Estimated by a model fitted to DFT

Q: What does ML-predicted r2SCAN+rVV10 give for TaSe3(001) [P2_1/m] on top of ScF3(110) [Pm-3m] (remark: this method failed a lab check: work of separation)?
A: The ideal work of separation is 0.3 J/m².

Q: What does ML-predicted r2SCAN+rVV10 give for Pd2Si(10-10) [P-62m] on top of TaTe4(100) [P4/mcc]?
A: The ideal work of separation is 1.3 J/m².

Task: estimate the ML-predicted r2SCAN+rVV10 result for R-3m KHoS2(10-14) on I4/mmm La2O2Te(102).
Answer: ideal work of separation 0.9 J/m²

Q: What does ML-predicted r2SCAN+rVV10 give for Ti3Se4(10-10) [P6_3/m] on top of Rb2SnCl6(110) [Fm-3m] (remark: this method failed a lab check: work of separation)?
A: The ideal work of separation is 1.2 J/m².

Q: What does ML-predicted r2SCAN+rVV10 give for Fm-3m LaP(100) on P-3m1 Sm2O2Se(01-11)?
A: The ideal work of separation is 0.7 J/m².

Task: estimate the ML-predicted r2SCAN+rVV10 result for NbPd3(001) [I4/mmm] on top of HfSe2(0001) [P-3m1] (remark: this method failed a lab check: work of separation).
Answer: ideal work of separation 1.2 J/m²

Q: What does ML-predicted r2SCAN+rVV10 give for Ti(10-11) [P6_3/mmc] on top of ScPO4(110) [I4_1/amd] (remark: this method failed a lab check: work of separation)?
A: The ideal work of separation is 1.8 J/m².

Task: estimate the ML-predicted r2SCAN+rVV10 result for Mo-terminated A15-type Mo3Si(001) covered by Pd(111) (remark: this method has passed no lab check, and failed one on pairs that react).
Answer: ideal work of separation 4.2 J/m²

Task: estimate the ML-predicted r2SCAN+rVV10 result for TaO2(110) [P4_2/mnm] on top of ZrS2(0001) [P-3m1] (remark: this method failed a lab check: work of separation).
Answer: ideal work of separation 0.5 J/m²

Task: estimate the ML-predicted r2SCAN+rVV10 result for Cu2CdGeTe4(110) [I-42m] on top of KYS2(10-14) [R-3m].
Answer: ideal work of separation 0.5 J/m²

Q: What does ML-predicted r2SCAN+rVV10 give for ThN(111) [Fm-3m] on top of TiSi2(010) [Fddd]?
A: The ideal work of separation is 2.9 J/m².

Task: estimate the ML-predicted r2SCAN+rVV10 result for MgPd(110) [Pm-3m] on top of CdTe(110) [F-43m] (remark: this method failed a lab check: work of separation).
Answer: ideal work of separation 1.1 J/m²

Task: estimate the ML-predicted r2SCAN+rVV10 result for Co(111) [Fm-3m] on top of AlInAs2(100) [P-4m2] [zincblende (110)] (remark: this method failed a lab check: work of separation).
Answer: ideal work of separation 2.1 J/m²

Q: What does ML-predicted r2SCAN+rVV10 give for ZrB12(100) [Fm-3m] on top of HfSi(210) [Pnma]?
A: The ideal work of separation is 3.4 J/m².

Q: What does ML-predicted r2SCAN+rVV10 give for Ti5Si3(10-10) [P6_3/mcm] on top of ZnSnSb2(110) [I-42d] (remark: this method failed a lab check: work of separation)?
A: The ideal work of separation is 2.3 J/m².

Q: What does ML-predicted r2SCAN+rVV10 give for Fd-3m HfMo2(111) on Fd-3m NdPt2(111)?
A: The ideal work of separation is 5 J/m².

Task: estimate the ML-predicted r2SCAN+rVV10 result for CaCN2(01-12) [R-3m] on top of HgCdTe2(100) [P-4m2] [zincblende (110)].
Answer: ideal work of separation 0.3 J/m²

Task: estimate the ML-predicted r2SCAN+rVV10 result for AgAlSe2(101) [I-42d] on top of KCl(100) [Fm-3m].
Answer: ideal work of separation 0.4 J/m²

Task: estimate the ML-predicted r2SCAN+rVV10 result for TaP(001) [I4_1md] on top of Ni3S2(01-12) [R32].
Answer: ideal work of separation 4.4 J/m²

Task: estimate the ML-predicted r2SCAN+rVV10 result for Tm2O2S(0001) [P-3m1] on top of SnS2(0001) [P-3m1].
Answer: ideal work of separation 0.5 J/m²

Q: What does ML-predicted r2SCAN+rVV10 give for I41md TaP(001) on I4/m Nb5Se4(110)?
A: The ideal work of separation is 3.1 J/m².

Q: What does ML-predicted r2SCAN+rVV10 give for YPt2(100) [Fd-3m] on top of TiSi2(010) [Cmcm]?
A: The ideal work of separation is 3.3 J/m².

Task: estimate the ML-predicted r2SCAN+rVV10 result for K(110) on Ga2O3(100) (β-gallia structure) (remark: this method failed a lab check: a work of adhesion's change between two substrates).
Answer: ideal work of separation 0.8 J/m²

Q: What does ML-predicted r2SCAN+rVV10 give for TiSi2(001) [Cmcm] on top of BeAl2O4(100) [Pnma] (remark: this method failed a lab check: work of separation)?
A: The ideal work of separation is 1.3 J/m².